Surrogate-model predictions

When Y(0001) on top of rutile-structured TiO2(101) is calculated with surrogate r2SCAN+rVV10 (remark: this method failed a lab check: a work of adhesion's change between two substrates), the work of separation is 3.13 J/m^2.
We ran surrogate r2SCAN+rVV10 on CoGe(001)/CrB4(100) and found that its work of separation is 4.78 J/m^2.
We ran surrogate r2SCAN+rVV10 on SrH2(011)/Y3TaO7(100) and found that its work of separation is 1.25 J/m^2.
When Ca4Sb2O(001)/RuSi(100) is calculated with surrogate r2SCAN+rVV10, the work of separation is 2 J/m^2.
When CaTiO3(010)/TiP2S6(100) is calculated with surrogate r2SCAN+rVV10, the work of separation is 0.4 J/m^2.
We ran surrogate r2SCAN+rVV10 on V(110) on top of LiNbO3(11−20) (remark: this method failed a lab check: a work of adhesion's change between two substrates) and found that its work of separation is 2.99 J/m^2.
We ran surrogate r2SCAN+rVV10 on Nb2C(100)/Ca3SnO(100) (remark: this method failed a lab check: work of separation) and found that its work of separation is 1.71 J/m^2.
We ran surrogate r2SCAN+rVV10 on TiSi2(001) [Cmcm]/FeNi3(100) and found that its work of separation is 4.58 J/m^2.
We ran surrogate r2SCAN+rVV10 on Pd3Sn(100)/Y3Ge5(001) and found that its work of separation is 4.09 J/m^2.
When Si(100)/CdZnTe2(001) [zincblende (100)] is calculated with surrogate r2SCAN+rVV10, the work of separation is 1.1 J/m^2.
We ran surrogate r2SCAN+rVV10 on Ag(100)/CaAgAs(10-10) (remark: this method failed a lab check: work of separation) and found that its work of separation is 1.72 J/m^2.
We ran surrogate r2SCAN+rVV10 on NbAu2(11-20)/HfRu(110) and found that its work of separation is 4.44 J/m^2.
We ran surrogate r2SCAN+rVV10 on Rb2PtCl6(110)/Cs2SnCl6(110) and found that its work of separation is 0.35 J/m^2.
When Sr2Ru3O10(100)/rhombohedral CuAlO2(11-20) is calculated with surrogate r2SCAN+rVV10 (remark: this method failed a lab check: work of separation), the work of separation is 1.15 J/m^2.
We ran surrogate r2SCAN+rVV10 on Ta3AlC2(0001)/Au(111) and found that its work of separation is 4.02 J/m^2.
When NbRu(110)/SrF2(111) is calculated with surrogate r2SCAN+rVV10 (remark: this method failed a lab check: work of separation), the work of separation is 1.09 J/m^2.
We ran surrogate r2SCAN+rVV10 on Ni(111)/V(100) and found that its work of separation is 4.77 J/m^2.
When Rb2TeCl6(100)/Bi12SiO20(100) is calculated with surrogate r2SCAN+rVV10, the work of separation is 0.35 J/m^2.
We ran surrogate r2SCAN+rVV10 on V3Sb(100)/Pb2ZrTiO6(100) [perovskite (110)] (remark: this method failed a lab check: work of separation) and found that its work of separation is 2.47 J/m^2.
When ZrSi2(001)/Mo2N(001) is calculated with surrogate r2SCAN+rVV10, the work of separation is 2.89 J/m^2.
When Cu2ZnSiS4(010)/Zr2N2S(0001) is calculated with surrogate r2SCAN+rVV10, the work of separation is 1.09 J/m^2.
We ran surrogate r2SCAN+rVV10 on P63/mmc Mg(0001) on I41/a CaZnF4(101) (remark: this method failed a lab check: work of separation) and found that its work of separation is 1.5 J/m^2.
We ran surrogate r2SCAN+rVV10 on Nb3Al2C(100)/Zn(0001) and found that its work of separation is 2.72 J/m^2.
We ran surrogate r2SCAN+rVV10 on SrPd5(11-21)/HfRu(110) and found that its work of separation is 3.77 J/m^2.